Output of a DFT surrogate (not first-principles results).

ML-r²SCAN run on Ca2HoNbO6 [P21/c, no. 14] finished: mh = 5 m0